ML estimates for materials that may not exist (not calculations)

When the silver aluminum fluoride Ag4AlF7 [C2/m] is calculated with ML-hybrid DFT (HSE06), the estimated bandgap is 2.44 eV.